{"compound": "Si(001)–MoP interface", "method": "ML-r2SCAN with HSE06 band edges", "remark": "this method failed a lab check", "Schottky barrier to the conduction band [eV]": 0.48}
{"compound": "AlGaN2(10-10)–BeCu interface", "method": "ML-r2SCAN with HSE06 band edges", "remark": "this method failed a lab check", "Schottky barrier to the conduction band [eV]": 1.83}
{"compound": "InGaP2(110)–ZrW2 interface", "method": "ML-r2SCAN with HSE06 band edges", "remark": "this method failed a lab check", "Schottky barrier to the conduction band [eV]": 0.73}
{"compound": "RhGa on c-BN(110)", "method": "ML-r2SCAN with HSE06 band edges", "remark": "this method failed a lab check", "Schottky barrier to the conduction band [eV]": 2.68}
{"compound": "6H-SiC(000-1)–CoSi2 interface", "method": "ML-r2SCAN with HSE06 band edges", "remark": "this method failed a lab check", "Schottky barrier to the conduction band [eV]": 1.12}
{"compound": "Si(110)–WNi4 interface, with interfacial Bi", "method": "ML-r2SCAN with HSE06 band edges", "remark": "this method failed a lab check", "Schottky barrier to the conduction band [eV]": 0.47}
{"compound": "VRh3 on CdTe(001)", "method": "ML-r2SCAN with HSE06 band edges", "remark": "this method failed a lab check", "Schottky barrier to the conduction band [eV]": 0.60}
{"compound": "ZrMo2 on ZnSe(001)", "method": "ML-r2SCAN with HSE06 band edges", "remark": "this method failed a lab check", "Schottky barrier to the conduction band [eV]": 1.01}
{"compound": "Si(001)–Ti2In5 interface, with interfacial Ti", "method": "ML-r2SCAN with HSE06 band edges", "remark": "this method failed a lab check", "Schottky barrier to the conduction band [eV]": 0.37}
{"compound": "Si(111)–Sc5Sn3 interface", "method": "ML-r2SCAN with HSE06 band edges", "remark": "this method failed a lab check", "Schottky barrier to the conduction band [eV]": 0.21}
{"compound": "ZnO(10-10)–Pt7Cu interface", "method": "ML-r2SCAN with HSE06 band edges", "remark": "this method failed a lab check", "Schottky barrier to the conduction band [eV]": 0.55}
{"compound": "6H-SiC(000-1)–Ni3Ge interface", "method": "ML-r2SCAN with HSE06 band edges", "remark": "this method failed a lab check", "Schottky barrier to the conduction band [eV]": 0.94}
{"compound": "MgAu on InGaP2(001)", "method": "ML-r2SCAN with HSE06 band edges", "remark": "this method failed a lab check", "Schottky barrier to the conduction band [eV]": 0.83}
{"compound": "GaAs(110)–Ti2Ga interface", "method": "ML-r2SCAN with HSE06 band edges", "remark": "this method failed a lab check", "Schottky barrier to the conduction band [eV]": 0.43}
{"compound": "3C-SiC(001)–NbCrN interface", "method": "ML-r2SCAN with HSE06 band edges", "remark": "this method failed a lab check", "Schottky barrier to the conduction band [eV]": 0.40}
{"compound": "VPt2 on ZnO(10-10)", "method": "ML-r2SCAN with HSE06 band edges", "remark": "this method failed a lab check", "Schottky barrier to the conduction band [eV]": -0.11}